Estimated by a model fitted to DFT

La2O3 (P-3m1), I interstitial [+1], hexagonal by ML-predicted HSE06 → migration energy 0.98 eV
Y2O3, Ti interstitial carrying total charge +1, bixbyite by estimated HSE06 → migration energy 1.86 eV
YOF (R-3m), +3 state of Nb in interstitial configuration, rhombohedral by surrogate HSE06 → activation energy for migration 1.76 eV
TaC (Fm-3m), Bi_Ta bound to a nearest-neighbour Ta vacancy, rock-salt by surrogate r2SCAN → kinetic barrier to long-range diffusion 4.9 eV
AlAs (F-43m), Sr migration by the interstitial mechanism, zinc-blende, charge +2 by ML-estimated r2SCAN → energy barrier for diffusion (excluding formation) 1.59 eV
ZnTe (F-43m), interstitial N atom carrying total charge +1, zinc-blende by estimated r2SCAN → migration barrier 0.76 eV
bixbyite Sc2O3, -1 state of interstitial Br by ML-predicted HSE06 → rate-limiting migration barrier 1.64 eV
BN (F-43m), Cl_N-V_N pair with charge +1, zinc-blende by ML-r2SCAN → hopping barrier for long-range diffusion 7.68 eV
SnO2, Si substituting O and migrating via a O vacancy with charge 0, rutile by ML-r2SCAN → diffusion barrier 2.72 eV
fcc Ir, Pd_Ir bound to a nearest-neighbour Ir vacancy by ML-estimated r2SCAN → migration barrier 2.48 eV
ZrO2, mobile interstitial Fe in the +2 charge state, tetragonal by ML-predicted r2SCAN → migration barrier 2.14 eV
germanium, interstitial Mn in the 0 charge state by ML-estimated HSE06 → migration enthalpy 0.32 eV
ZrN, Cl(Zr) diffusing via V(Zr), rock-salt by ML-predicted r2SCAN → migration barrier 3.22 eV
GeO2, diffusing B interstitials, q = +3, rutile by ML-predicted r2SCAN → migration barrier 1.04 eV
TiO2, interstitial Br atoms with charge +3, rutile by ML-r2SCAN → long-range migration barrier 1.26 eV
bixbyite In2O3, C_O-V_O pair in the 0 charge state by surrogate r2SCAN → migration barrier 1.99 eV
zinc-blende ZnS, interstitial Si atom with charge -2 by ML-r2SCAN → migration barrier 0.97 eV
ZnSe (F-43m), interstitial P atom with charge +3, zinc-blende by surrogate HSE06 → migration enthalpy 1.25 eV
litharge-type SnO, W in interstitial configuration, q = +4 by ML-predicted r2SCAN → diffusion barrier 1.42 eV
rhombohedral LiTaO3, Ru atom at an interstitial site carrying total charge +2 by ML-estimated r2SCAN → migration barrier 2.41 eV
NiSi2, F on interstitial sites, fluorite-type by estimated r2SCAN → migration enthalpy 0.73 eV
zinc-blende GaAs, interstitial Co in charge state 0 by surrogate HSE06 → migration barrier 0.3 eV
cuprite Cu2O, interstitial In atom in the +3 charge state by surrogate HSE06 → migration barrier 0.62 eV
ZnO (P63mc), Zr_Zn–V_Zn complex in charge state 0, wurtzite by ML-estimated r2SCAN → long-range migration barrier 1.46 eV